# Output of a DFT surrogate (not simulated directly)

When PbZr0.25Ge0.75O3/CaSnO3 on SrTiO3(001) is calculated with an ML model of a dielectric-dependent hybrid+SOC (remark: this method failed a lab check), the conduction band lineup (CaSnO3 measured from PbZr0.25Ge0.75O3) is 0.5 eV. When Fm-3m PtIn2(111) on P42/nmc ZrO2(001) is calculated with ML-r2SCAN+rVV10 with HSE06 band edges (remark: this method failed a lab check), the Schottky barrier to the conduction band is 1.0 eV. We ran ML-HSE on antisite Sn on the Sc sublattice (SnSc) in CuScSnTe2Se in P-1, no. 2 (remark: further charges may be stable) and found that its (+1/0) thermodynamic transition level above the valence band edge is 0.2 eV. When the PbHfO3/PbZrO3 interface, pseudomorphic on PrScO3(001) is calculated with an ML model of a dielectric-dependent hybrid+SOC (remark: this method failed a lab check), the conduction band lineup (PbZrO3 measured from PbHfO3) is 0.0 eV. When the (20-1) surface of Sn8Ga2Te in C2/m is calculated with ML-r²SCAN, the surface energy per unit area is 0.5 J/m2. We ran ML-r²SCAN on La2AgAuCd in Cmmm, no. 65 and found that its bulk modulus is 61 GPa. We ran ML-r2SCAN+rVV10 with HSE06 band edges on Zr(0001)/Li2CO3(001) and found that its Schottky barrier to the conduction band is 2.4 eV. When the GdAl23Ge6O48 (010) surface in Pm, no. 6 is calculated with ML-r²SCAN, the surface energy per unit area is 1.6 J/m2.